a-NiGeAs (atomic ratio Ni:Ge:As = 42:25:33) was studied in ML-r2SCAN with HSE06's shift (remark: a learned potential made the glass; this method failed a lab check), where its predicted Tauc gap equals 1.85 eV.

amorphous Ge27Si28Se45 was studied in ML-r2SCAN with HSE06's shift (remark: a learned potential made the glass; this method failed a lab check), where its predicted Tauc gap equals 1.22 eV.

a-Si–La–Ti–O (16.1 at.% Si, 14.7 at.% La, 5 at.% Ti and 64.2 at.% O) was studied in ML-r2SCAN with HSE06's shift (remark: a learned potential made the glass; this method failed a lab check), where its predicted Tauc gap equals 4.65 eV.

Within ML-r2SCAN with HSE06's shift, a-Si–Ti–Li–O (31.1 at.% Si, 1.7 at.% Ti, 1 at.% Li and 66.2 at.% O) (remark: a learned potential made the glass; this method failed a lab check) is found to have a predicted Tauc gap of 5.21 eV.